Q: What does ML-r2SCAN give for a-SiO2/(Lu,V)Ox/a-HfO2 (Lu:V = 50:50 in the interlayer) (remark: a learned potential made the glass; this method failed a lab check; the HfO2 is largely crystalline)?
A: The Vth shift is -0.120 V.